Machine-learning estimates, not calculations

Zn₂SnO₄(001) [spinel (100)] covered by VTc(110) by ML-predicted r²SCAN+rVV10 (remark: this method failed a lab check: work of separation) => W_sep 2.2 J m⁻²
monoclinic MoO₂(100) covered by cubic La(111) by ML-predicted r²SCAN+rVV10 => W_sep 2.8 J m⁻²
Pnma CoB(210) on P63mc MoN(10-10) by ML-predicted r²SCAN+rVV10 => W_sep 3.4 J m⁻²
P4/nmm LaCuOSe(100) on P42/ncm AuBr(001) by ML-predicted r²SCAN+rVV10 => W_sep 0.4 J m⁻²
P63/mmc Zr(10-10) on Pnma PdGe(101) by ML-predicted r²SCAN+rVV10 => W_sep 3.6 J m⁻²
CaMg₂As₂(101̄1) covered by PdCoO₂(011̄2) by ML-predicted r²SCAN+rVV10 (remark: this method failed a lab check: work of separation) => W_sep 1 J m⁻²
Fm-3m ThO2(110) on P21/c LaTaO4(100) by ML-predicted r²SCAN+rVV10 => W_sep 2.3 J m⁻²
NiF₂(110) covered by Mo₃B₂(100) by ML-predicted r²SCAN+rVV10 (remark: this method failed a lab check: work of separation) => W_sep 1.6 J m⁻²